Compound  Symmetry  Method  Elastic stiffness constant C<sub>44</sub> [GPa]
Ti<sub>6</sub>BiPb<sub>17</sub>O<sub>36</sub>  Cm, monoclinic  ML-r2SCAN+rVV10  35
barium metavanadate (BaV<sub>2</sub>O<sub>6</sub>)  C222<sub>1</sub>, orthorhombic  ML-DFT (r2SCAN)  26
NiPt5Al4  P4/mmm  ML-DFT (r2SCAN)  96
CrSPt<sub>6</sub>  Cmc2<sub>1</sub>, orthorhombic  ML-DFT (r2SCAN)  47
AlRh<sub>2</sub>PtP  P4/nmm, tetragonal  ML-DFT (r2SCAN)  70
Gd<sub>4</sub>CaSr<sub>2</sub>Ba<sub>3</sub>O<sub>12</sub>  P1, triclinic  ML-DFT (r2SCAN)  49
Ga<sub>4</sub>CuPd<sub>3</sub>Sr<sub>2</sub>  P-4m2, tetragonal  ML-DFT (r2SCAN)  28
Mg<sub>2</sub>TeSe  R-3m, rhombohedral  ML-DFT (r2SCAN)  38